Neural-network predictions (not calculations).

compound & space group & method & resistivity ρ at 300 K [μΩ-cm] \\
\hline
LaY$_2$Pd & #63 & ML-DFT-r2SCAN & 118 \\
ZrCuGe2 & P4/nmm & ML-DFT-r2SCAN & 23.6 \\